Calculated results with some random noise added

GaP, Inᵢ migration, singly positive | approximate HSE | migration energy (Em) for three-dimensional transport: 1.52 eV
α-Al2O3 [R-3c], Cl on O's site next to Hf on Al's site | approximate HSE (remark: Cl_O–Hf_Al(0) has rearranged away from the named sites; the host may rearrange around Cl_O–Hf_Al(0); the host may rearrange around Cl_O–Hf_Al(-2)) | charge-state transition level (0/2−) referenced to the VBM: 7.37 eV